Estimates for ideal, clean interfaces

ML-r2SCAN+rVV10 gives tetragonal NbP (001) on top of cubic AlAs (110) (remark: this method failed a lab check: work of separation) a work of separation of 2.63 J/m^2.